Predictions of a model fitted to DFT for known or invented materials (not simulated directly).

We ran ML-hybrid DFT (HSE06) on HgSO4 (space group C2/c) and found that its formation energy is -1.0 eV/atom. When the (101) surface of O2Cu3Si5 (space group Ibam) is calculated with ML-RPBE, the adsorption energy of C by RPBE is 2.9 eV. We ran ML-r2SCAN+rVV10 with HSE06 band edges on cubic LiCl (100) on an orthorhombic RuAs2 (010) substrate and found that its valence offset (film less substrate) is -2.5 eV. When tetragonal AlTlPo2 (space group I4/mcm) is calculated with ML-r2SCAN and r2SCAN+rVV10, the static dielectric constant is 32. When tetragonal ZrHf4Ge2B (space group P4/mbm) is calculated with ML-DFT (r2SCAN), the bulk modulus is 139 GPa. When Sr (111) on SrHfO3 (001) is calculated with ML-r2SCAN+rVV10 with HSE06 band edges, the electron barrier is 0.9 eV. We ran ML-r2SCAN+rVV10 on tetragonal Pt2CuNb (space group I4/mmm) and found that its estimated band gap is 0.0 eV. When the (114) surface of Sr4In2N (space group I41/amd) is calculated with an ML model of the study of adsorption in HSE06+D4 (starting from r2SCAN's structures), the adsorption energy of OH by HSE06+D4 is -2.3 eV.